These calculated values have been blurred a little, so none is exact.

According to approximate r²SCAN with HSE06 band edges, the Schottky barrier to the valence band for GdSi/Si(001), with W segregated at the interface (remark: this method failed its lab check; 4f levels left out) equals 0.77 eV.
Question: For Fm-3m CoSi2(110) on P42/mnm MgF2(110) (remark: this method failed a lab check: a barrier's change between two metals on one substrate), what is the Schottky barrier to the valence band in approximate r²SCAN+rVV10 with HSE06 band edges? Answer: about 6.58 eV.
According to approximate r²SCAN with HSE06 band edges, the Schottky barrier to the valence band for LaZn4/AlGaN2(0001) (remark: this method failed its lab check) equals about 4.8 eV.
The approximate r²SCAN+rVV10 with HSE06 band edges functional places the Schottky barrier to the valence band for Fd-3m LaRh2(110) on F-43m AlP(110) (remark: this method failed a lab check: a barrier's change between two metals on one substrate) at about 1.9 eV.
We report the approximate r²SCAN with hybrid band edges valence band discontinuity (hole barrier) for the a-Hf0.7B0.3O1.85–GaP interface (remark: a learned potential made the glass; this method failed its lab check) as about 2.62 eV.
The approximate r²SCAN+rVV10 with HSE06 band edges data give the Schottky barrier to the valence band for Sr2Sn(100) (Pnma) with an Ag(111) (Fm-3m) overlayer (remark: this method failed a lab check: a barrier's change between two metals on one substrate) as about 0.13 eV.
Based on approximate r²SCAN with HSE06 band edges, the Schottky barrier to the valence band for Nb2AlC/Si(111) (remark: this method failed its lab check) is estimated at 1.23 eV.
The approximate r²SCAN+rVV10 with HSE06 band edges data give the Schottky barrier to the valence band for ZnO(10-10) (P63mc) with a CuAu(110) (P4/mmm) overlayer (remark: this method failed a lab check: a barrier's change between two metals on one substrate) as 2.0 eV.
Within the approximate r²SCAN+rVV10 with HSE06 band edges approximation, the Schottky barrier to the valence band for Pm-3m ScPd3(100) on P21/c ZrO2(111) (remark: this method failed a lab check: a barrier's change between two metals on one substrate) takes the value 4.4 eV.
Note that the approximate r²SCAN with HSE06 band edges Schottky barrier to the valence band for ZrCo/ZnO(000-1) (remark: this method failed its lab check) is 2.44 eV.
Estimated Schottky barrier to the valence band for AlSb(100) (F-43m) with a TaN(11-20) (P-62m) overlayer (remark: this method failed a lab check: a barrier's change between two metals on one substrate) (approximate r²SCAN+rVV10 with HSE06 band edges): 0.8 eV.
For amorphous La0.7Al0.3O1.5 on Ge (remark: a learned potential made the glass; this method failed its lab check), the valence band discontinuity (hole barrier) expected from approximate r²SCAN with hybrid band edges is 2.13 eV.
